Compound  Symmetry  Case  Functional  Remark  Result
monoclinic magnesium metavanadate (MgV₂O₆)  C2/m  chlorine at the oxygen position  ML-r²SCAN with HSE06 band edges  further charges may be stable  (+1/0) defect level above the top of the valence band 2.53 eV
orthorhombic CuSrO₂  -  -  ML-r²SCAN+U, with HSE06's ε∞  -  low-frequency dielectric constant 11.2
β-Ga₂O₃(-201)/iron interface  -  -  ML-r²SCAN  -  interfacial energy γ 3.32 J/m^2
rhombohedral TcMgCS  R3m  -  ML-r²SCAN  -  formation energy per atom -0.45 eV/atom
triclinic manganese tetraphosphide (MnP₄)  P-1  boron at the phosphorus position  ML-r²SCAN with HSE06 band edges  further charges may be stable  (0/−1) defect level above the top of the valence band 0.55 eV
SiGe(110)/Mo₃Os interface  -  -  ML-r²SCAN with HSE06 band edges  this method failed a lab check  n-type Schottky barrier height 0.66 eV
trigonal K₂CuMn₂S₄H  P-3  -  ML-r²SCAN, quasi-harmonic to first order  -  average linear CTE at 300 K (r2SCAN) 22.2 ppm/K
(10-10)-oriented hexagonal Ni₃MnZr₂ surface  P6₃/mmc  -  ML-RPBE  -  RPBE adsorption energy of H -0.85 eV
orthorhombic InTa₂Se₃S₂  Amm2  -  ML-r²SCAN  -  Drude plasma frequency 2.11 eV
amorphous Si62Sb38 oxide  -  -  ML-r²SCAN with HSE06's shift  a learned potential made the glass; this method failed a lab check  estimated Tauc-plot optical bandgap 4.25 eV
monolayer molybdenum ditelluride–a-Al₀.₇Nb₀.₃O₁.₈ interface  -  -  ML-r²SCAN with hybrid band edges  a learned potential made the glass; this method failed a lab check  conduction band discontinuity (Al₀.₇Nb₀.₃O₁.₈ relative to MoTe₂) 0.65 eV
cubic ordered GaSb₀.₇₅As₀.₂₅  P-43m  silicon at the gallium position, in the growth regime where the defect forms most readily  ML-r²SCAN+rVV10 with HSE06 band edges  further charges may be stable  ΔHf (EF = E_VBM + Eg/2) 0.61 eV
film of P4₂/mnm iridium oxide (110) on Fm-3m magnesium stannide (111)  -  -  ML-r²SCAN+rVV10 with HSE06 band edges  this method failed a lab check  n-type Schottky barrier height 0.21 eV
AlGaN₂(10-10)/WIr₃ interface  -  -  ML-r²SCAN with HSE06 band edges  this method failed a lab check  n-type Schottky barrier height 2.11 eV
K3In(IO3)6  P-1  -  ML-HSE  -  ε_inf 3.36
(210)-oriented orthorhombic PdMn surface  Pnma  -  ML-r²SCAN  -  workfunction 4.48 eV